# Values estimated by a neural network for real and hypothetical materials

ML-r2SCAN meta-GGA run on IrNi14Y [P4/mmm] finished: ρ_calc = 9.7 g/cm3
ML-r2SCAN meta-GGA run on ScNbB4 [P6/mmm] finished: ρ_calc = 5.28 g/cm3